Predictions of a model fitted to DFT for possibly hypothetical materials (not simulated directly):

compound & functional & remark & average nearest-neighbor bond length [Å] \\
\hline
B$_{25}$Co$_{70}$Cr$_5$ glass & ML-r2SCAN & a learned potential made the glass & 2.385 \\